Rough figures, taken from calculations and perturbed at random.

For a germanium–vacancy defect pair (Ge(Ga)–V(Ga)) in monoclinic gallium sesquioxide (remark: v_Ga can rearrange into a lower defect), the approximate HSE06 pair binding energy (neutral pair from neutral constituents, positive means attraction) is about 3.33 eV.
Next is Mg on Sc's site next to a vacancy of O in cubic Sc2O3 (Ia-3), where approximate HSE06 puts the pair binding energy (neutral pair from neutral constituents, positive means attraction) at 4.23 eV.
What does approximate HSE06 give for the pair binding energy (neutral pair from neutral constituents, positive means attraction) of an oxygen–scandium divacancy (V(O)–V(Sc)) in cubic scandium sesquioxide? about 6.19 eV.
Within approximate HSE06, the pair binding energy (neutral pair from neutral constituents, positive means attraction) for B on Si's site next to a vacancy of N in Si2N2O (Cmc21) (remark: B_Si–v_N can rearrange into a lower defect; v_N(0) can rearrange into a lower defect; v_N can rearrange into a lower defect) comes to 4.71 eV.
Here the pair binding energy (neutral pair from neutral constituents, positive means attraction) for a beryllium–hydrogen defect pair (Be(Ga)–Hᵢ) in CuAu-I ordered InGaAs₂ (P4̄m2, No. 115, atomically ordered alloy) is given by approximate HSE06 as 1.36 eV.
